Output of a DFT surrogate for real and hypothetical materials (not simulated directly).

Q: What does ML-RPBE give for MgCu2Zn2(01-12) surface (space group #166)?
A: The adsorption energy of H by RPBE is -0.1 eV.

Q: What does ML-r2SCAN+rVV10 give for amorphous As42Se39Bi19 (remark: a learned potential made the glass)?
A: The formation energy is -0.1 eV/atom.

Task: estimate the ML-r2SCAN+rVV10 with HSE06 band edges result for Cu vacancy in CuHg2AlTe4 (space group I-4) (in the growth that favours it most) (remark: further charges may be stable).
Answer: formation energy with Fermi level in mid gap 0.0 eV

Q: What does ML-HSE06 give for LiBi(SO4)2 (space group P-1)?
A: The predicted band gap is 5.9 eV.

Q: What does ML-r2SCAN+rVV10 give for melt-quenched amorphous Si–B–Al–O–N (27.9 at.% Si, 10 at.% B, 3.7 at.% Al, 22.2 at.% O and 36.2 at.% N) (remark: a learned potential made the glass)?
A: The density is 2.7 g/cm³.

Task: estimate the ML-r2SCAN result for TlRbSc2Te4(010) surface (space group #63).
Answer: ionization potential 3.3 eV

Q: What does ML-r2SCAN give for the neutral V_{Nb} defect in NbZn2 (space group #227) (Nb-rich growth conditions)?
A: The formation energy is 2.7 eV.

Task: estimate the ML model of a dielectric-dependent hybrid with spin–orbit coupling result for the Ca0.5Pb0.5SnO3–BaSnO3 heterointerface, pseudomorphic on BaSnO3(001) (remark: this method failed a lab check).
Answer: electron barrier from the first layer into the second -1.1 eV

Task: estimate the ML-r2SCAN result for Li2Pd3Ag4 (space group #12).
Answer: predicted band gap 0.0 eV

Q: What does ML-r2SCAN give for Hg3ZnS4(110) surface (space group #63)?
A: The surface energy is 0.2 J/m2.

Q: What does ML-r2SCAN with HSE06's shift give for melt-quenched amorphous W21.5Si3.2La1.9O73.5 (remark: a learned potential made the glass; this method failed a lab check)?
A: The predicted Tauc gap is 4.1 eV.

Task: estimate the ML-r2SCAN result for AsCuO2 (space group #166).
Answer: mean linear thermal expansion at 300 K 9 ppm/K